{"formula": "VPS3 in bilayer form", "xc": "ML-r2SCAN+rVV10", "remark": "this method failed a lab check", "work of separation [J/m²]": 0.264}
{"formula": "VTe2 in bilayer form", "xc": "ML-r2SCAN+rVV10", "remark": "this method failed a lab check", "work of separation [J/m²]": 0.361}
{"formula": "bilayer PbAs2Te2S2", "xc": "ML-r2SCAN+rVV10", "remark": "this method failed a lab check", "work of separation [J/m²]": 0.322}
{"formula": "Zn3Se4 in bilayer form", "xc": "ML-r2SCAN+rVV10", "remark": "this method failed a lab check", "work of separation [J/m²]": 0.337}
{"formula": "LaOI in bilayer form", "xc": "ML-r2SCAN+rVV10", "remark": "this method failed a lab check", "work of separation [J/m²]": 0.257}
{"formula": "Sb2Se2O in bilayer form", "xc": "ML-r2SCAN+rVV10", "remark": "this method failed a lab check", "work of separation [J/m²]": 0.327}
{"formula": "GeSiTe3 in bilayer form", "xc": "ML-r2SCAN+rVV10", "remark": "this method failed a lab check", "work of separation [J/m²]": 0.297}
{"formula": "bilayer PbAs2Se4", "xc": "ML-r2SCAN+rVV10", "remark": "this method failed a lab check", "work of separation [J/m²]": 0.323}
{"formula": "Ta3ClI7 in bilayer form", "xc": "ML-r2SCAN+rVV10", "remark": "this method failed a lab check", "work of separation [J/m²]": 0.249}
{"formula": "Bi2Se3 in bilayer form", "xc": "ML-r2SCAN+rVV10", "remark": "this method failed a lab check", "work of separation [J/m²]": 0.287}
{"formula": "bilayer NiPTe3", "xc": "ML-r2SCAN+rVV10", "remark": "this method failed a lab check", "work of separation [J/m²]": 0.317}
{"formula": "Ta2MoSe6 in bilayer form", "xc": "ML-r2SCAN+rVV10", "remark": "this method failed a lab check", "work of separation [J/m²]": 0.362}
{"formula": "bilayer Mg2Al2S5", "xc": "ML-r2SCAN+rVV10", "remark": "this method failed a lab check", "work of separation [J/m²]": 0.246}
{"formula": "Mn2AgTe2 in bilayer form", "xc": "ML-r2SCAN+rVV10", "remark": "this method failed a lab check", "work of separation [J/m²]": 0.362}
{"formula": "bilayer Ta3SI7", "xc": "ML-r2SCAN+rVV10", "remark": "this method failed a lab check", "work of separation [J/m²]": 0.262}
{"formula": "bilayer PdTe5", "xc": "ML-r2SCAN+rVV10", "remark": "this method failed a lab check", "work of separation [J/m²]": 0.454}
{"formula": "Mg2La2Te5 in bilayer form", "xc": "ML-r2SCAN+rVV10", "remark": "this method failed a lab check", "work of separation [J/m²]": 0.302}
{"formula": "Ag2ClF(H2O) in bilayer form", "xc": "ML-r2SCAN+rVV10", "remark": "this method failed a lab check", "work of separation [J/m²]": 0.595}
{"formula": "CdI2O6 in bilayer form", "xc": "ML-r2SCAN+rVV10", "remark": "this method failed a lab check", "work of separation [J/m²]": 0.789}
{"formula": "NbRuTe4 in bilayer form", "xc": "ML-r2SCAN+rVV10", "remark": "this method failed a lab check", "work of separation [J/m²]": 0.372}
{"formula": "CdTeSe3 in bilayer form", "xc": "ML-r2SCAN+rVV10", "remark": "this method failed a lab check", "work of separation [J/m²]": 0.341}
{"formula": "CaCl2O4 in bilayer form", "xc": "ML-r2SCAN+rVV10", "remark": "this method failed a lab check", "work of separation [J/m²]": 0.309}
{"formula": "bilayer CoNiTe4", "xc": "ML-r2SCAN+rVV10", "remark": "this method failed a lab check", "work of separation [J/m²]": 0.713}
{"formula": "bilayer ScAgP2S6", "xc": "ML-r2SCAN+rVV10", "remark": "this method failed a lab check", "work of separation [J/m²]": 0.242}